Machine-learning estimates, not calculations

Crystal	Space group	Case	Method	Remark	Result
3C-SiC	F-43m	Ta_{i} diffusion, q=0	ML-predicted HSE06 hybrid DFT	-	migration barrier 1.64 eV
m-HfO2	-	Sn substituting for Hf paired with As substituting for O	ML-estimated HSE06 hybrid DFT	shallow levels aren't counted	(+3/+1) charge transition level above the VBM 2.18 eV
2H-MoS2	-	Zr substituting for Mo paired with Si substituting for Mo	ML-estimated HSE06 hybrid DFT	-	binding energy for (Si_{Mo}-Zr_{Mo})⁻³ formed from Si_{Mo}⁻¹ + Zr_{Mo}⁻² (> 0 is attractive) -0.5 eV
hexagonal BN	-	O substituting for N paired with Ba substituting for B	ML-HSE06 hybrid DFT	-	binding energy for (Ba_{B}-O_{N})⁺¹ formed from Ba_{B}⁰ + O_{N}⁺¹ (> 0 is attractive) 2.62 eV
garnet Y3Al5O12	Ia-3d	Ru_{i} diffusion, q=+1	ML-estimated r2SCAN meta-GGA	-	migration barrier 1.04 eV
InGaZnO4	P2/m	As substituting for In paired with Ag substituting for In, ordered alloy phase	estimated HSE06 hybrid DFT	-	binding energy for (Ag_{In}-As_{In})⁺¹ formed from Ag_{In}⁻¹ + As_{In}⁺² (> 0 is attractive) 1.08 eV
hexagonal La2O3	P-3m1	C on O's site next to interstitial N	ML-estimated HSE06 hybrid DFT	shallow levels aren't counted	(0/-1) charge transition level above the VBM 3.47 eV
diamond-cubic Ge	Fd-3m	In on Ge's site next to Zn on Ge's site	ML-estimated HSE06 hybrid DFT	shallow levels aren't counted	(-2/-3) charge transition level above the VBM 0.61 eV